The following values are all machine-learning estimates of the named functional's results, rather than calculations or measurements. Some random noise has been added.

At the ML-predicted DFT (r2SCAN) level, the work of adhesion (energy per area to part the interface into relaxed surfaces, leaving the impurity where the energy is lower) for BaO-terminated BaTiO₃ (001) (cubic perovskite type) coated with TiN (001), with Mg at 1/4 monolayer coverage at the boundary (remark: not checked against measurements) is 0.36 J m-2.
ML-predicted DFT (r2SCAN) predicts the relaxed separation work for MgF₂ (101) (rutile type) coated with Be (0001), with C at 0.38 monolayer coverage at the boundary (remark: not checked against measurements) to be 0.9 J m-2.
Entry for the Nb (110)/La₂O₃ (0001) (A-type sesquioxide type) interface after the addition of 4.3 atoms of S per square nanometre (remark: not checked against measurements): ML-predicted DFT (r2SCAN) work of adhesion (energy per area to part the interface into relaxed surfaces, leaving the impurity where the energy is lower) = 1.3 J m-2.
For a system consisting of the Cu (111)/Ta-terminated TaN (0001) (tungsten carbide structure) stack with 5.8e14 F atoms per square centimetre between the layers (remark: not checked against measurements), the ML-predicted DFT (r2SCAN) interfacial work of separation is about 1.2 J m-2.
For the film-substrate work of separation (including relaxation, with the impurity remaining on the surface where it is more stable) for Al (001) on Ga₂O₃ (010) (β-gallia structure) with 4.4 atoms/nm² of F between them (remark: not checked against measurements), the ML-predicted DFT (r2SCAN) value is about 2.0 J m-2.
Using ML-predicted r2SCAN+rVV10, we find that the relaxed adhesion energy (work per area to split the interface, minimized over which surface keeps the impurity) for Cd (0001) bonded to B-terminated AlB₂ (0001) (aluminium diboride type) with P at an areal density of 7.4 nm^-2 in between (remark: this method has passed no lab check, and failed one on pairs that react) is about 0.46 J m-2.
The value we adopt for the ML-predicted DFT (r2SCAN) relaxed adhesion energy (work per area to split the interface, minimized over which surface keeps the impurity) of the Al (001)/TiSi₂ (111) (C54 structure) interface with 1.0e15 atoms/cm² of P (remark: not checked against measurements) is 0.9 J m-2.
The ML-predicted r2SCAN+rVV10 value of the impurity-modified work of separation for an interface holding Al at a dose of 1.2e15 cm^-2 between Ir (111) and Al-terminated Ti₃AlC₂ (0001) (312 MAX type) (remark: this method has passed no lab check, and failed one on pairs that react) is 2.8 J m-2.
The short answer is that the ML-predicted DFT (r2SCAN) relaxed separation work for the Cu (111)/MoO₂ (1̄01) (tugarinovite type) junction incorporating O at 9.9 atoms per nm² (remark: not checked against measurements) is 1.89 J m-2.
ML-predicted DFT (r2SCAN) | the Au (111)/B-terminated NbB₂ (0001) (aluminium diboride type) interface with an amount of C equivalent to 0.92 ML (remark: not checked against measurements) | separation energy per unit area (after relaxation, impurity kept on the side that minimizes the energy) | 0.0 J m-2
Within the ML-predicted DFT (r2SCAN) approximation, the relaxed separation work for a film of Pd (001) on TiN (001) (rock salt type) with 9.8e14 H atoms per square centimetre at the interface (remark: not checked against measurements) takes the value 1.3 J m-2.
Based on ML-predicted DFT (r2SCAN), the impurity-modified work of separation for the In (101)/ZrO₂ (111) (baddeleyite structure) junction incorporating 8.1 atoms/nm² of F (remark: not checked against measurements) is estimated at 1.1 J m-2.
Method: ML-predicted DFT (r2SCAN); property: work of separation (relaxed separated slabs minus the joined interface, per unit area, with the impurity on its preferred side); structure: the TiN (001)-on-TiSi-terminated Ti₅Si₃ (0001) (Mn5Si3 type) interface carrying F at a dose of 4.9e14 cm^-2 (remark: not checked against measurements); value: 0.5 J m-2.
For reference, the ML-predicted DFT (r2SCAN) relaxed work of separation for Ag (111) deposited over 6.1 atoms/nm² of N on NiGe (111) (MnP type) (remark: not checked against measurements) is 0.95 J m-2.
With exchange and correlation described by ML-predicted DFT (r2SCAN), the relaxed work of separation for Cu (001)/TaN-terminated Ta₂N (1̄21̄1) (ε-Fe2N type) with 3.9e14 atoms/cm² of Mn between film and substrate (remark: not checked against measurements) is 3.1 J m-2.
Going by ML-predicted DFT (r2SCAN), the work of separation (relaxed separated slabs minus the joined interface, per unit area, with the impurity on its preferred side) for Rh (001) deposited over a sheet density of 1.0e15 O atoms per cm² on Ti₂N (111) (anti-rutile type) (remark: not checked against measurements) should be about 0.9 J m-2.
Evaluating the relaxed work of separation (impurity left on the energetically preferred surface) for TiSi (001) (FeB type) coated with Ga (010), with B at 11.0 atoms per nm² at the boundary (remark: not checked against measurements) with ML-predicted DFT (r2SCAN) gives 1.8 J m-2.
